These calculated values have been blurred a little, so none is exact.

Evaluating the ΔG_seg (bulk → GB) for Si in Cu at 800 K with approximate r2SCAN gives -0.46 eV.
Estimated ΔG_seg (bulk → GB) for lithium in aluminum at 800 K (approximate r2SCAN): about -0.14 eV.
Turning to hydrogen in ruthenium at 850 K, the approximate r2SCAN ΔG_seg (bulk → GB) amounts to -0.2 eV.
Question: For hydrogen in molybdenum at 600 K, what is the ΔG_seg (bulk → GB) in approximate r2SCAN? Answer: -1.01 eV.
For K in Co at 400 K, approximate r2SCAN gives the ΔG_seg (bulk → GB) as about -2.4 eV.
The table lists the approximate r2SCAN ΔG_seg (bulk → GB) for bromine in gold at 600 K as -0.6 eV.
This section concerns silver in gold at 600 K, whose ΔG_seg (bulk → GB) in approximate r2SCAN is 0.06 eV.
For bromine in titanium at 750 K, the approximate r2SCAN ΔG_seg (bulk → GB) is about -0.76 eV.
In the case of Fe in an hcp Co matrix (T = 500 K), the ΔG_seg (bulk → GB) from approximate r2SCAN is about -0.12 eV.
The approximate r2SCAN result for the ΔG_seg (bulk → GB) of arsenic in cobalt at 900 K is -0.92 eV.
The predicted ΔG_seg (bulk → GB) for boron in iridium at 650 K, using approximate r2SCAN, is -1.89 eV.
Next is magnesium in cobalt at 400 K, where approximate r2SCAN puts the ΔG_seg (bulk → GB) at -0.70 eV.
If approximate r2SCAN is used for tin in tantalum at 400 K, the resulting ΔG_seg (bulk → GB) is -0.42 eV.
